According to ML-r2SCAN+rVV10, ML Bi2Te3 on a Cd(0001) electrode has an unrelaxed separation energy per unit area of 0.5 J/m2.
According to ML-r2SCAN+rVV10, ML TiS3 on an Al(110) electrode has an unrelaxed separation energy per unit area of 2.1 J/m2.
According to ML-r2SCAN+rVV10, ML arsenene on a Sc(0001) electrode has an unrelaxed separation energy per unit area of 4.7 J/m2.
According to ML-r2SCAN+rVV10, ML PtS2 on an Al(110) electrode has an unrelaxed separation energy per unit area of 1.0 J/m2.
According to ML-r2SCAN+rVV10, ML GaTe on a TaN(100) electrode has an unrelaxed separation energy per unit area of 1.3 J/m2.
At the ML-r2SCAN+rVV10 level, ML GeSe on an As(0001) electrode shows an unrelaxed separation energy per unit area of 0.4 J/m2.
According to ML-r2SCAN+rVV10, ML PdS2 on an Ir(110) electrode has an unrelaxed separation energy per unit area of 2.7 J/m2.
At the ML-r2SCAN+rVV10 level, ML ZrSe2 on a Cu(110) electrode shows an unrelaxed separation energy per unit area of 1.1 J/m2.
According to ML-r2SCAN+rVV10, monolayer α-In2Se3 (octahedral In down) on Os(10-10) has an unrelaxed separation energy per unit area of 3.9 J/m2.
According to ML-r2SCAN+rVV10, monolayer GeS on Td-WTe2 has an unrelaxed separation energy per unit area of 0.3 J/m2.
According to ML-r2SCAN+rVV10, ML Sb2Te3 on a Ta(110) electrode has an unrelaxed separation energy per unit area of 4.0 J/m2.
At the ML-r2SCAN+rVV10 level, ML GaSe on a ZrSiSe electrode shows an unrelaxed separation energy per unit area of 0.3 J/m2.